ML estimates for possibly hypothetical materials (not first-principles results)

| Compound | Symmetry | System | Theory | Remark | Result |
|---|---|---|---|---|---|
| Sr(N3)At | P21/m | - | ML-r2SCAN meta-GGA | - | estimated band gap Eg 3.43 eV |
| PdPo2O6 | Pbcn | - | ML-HSE06 hybrid DFT | - | formation energy from the elements -0.67 eV/atom |
| PdGe15B8P8 | C2 | (100) slab | ML-r2SCAN meta-GGA | - | E_surf 1.22 J/m² |
| Sc2TeSe2 | Immm | phosphorus substitutional on tellurium, Δμ at the growth limit of lowest defect ΔHf | ML-r²SCAN+rVV10 with HSE06 band edges | further charges may be stable | defect formation enthalpy with the Fermi energy at midgap 1.06 eV |